Estimates from a network trained on simulations for materials that may not exist (not calculations):

amorphous Zr–Al–Hf–O (18.3 at.% Zr, 11.6 at.% Al, 5.3 at.% Hf and 64.7 at.% O) by ML-r2SCAN+rVV10 (remark: a learned potential made the glass) => formation energy -3.5 eV/atom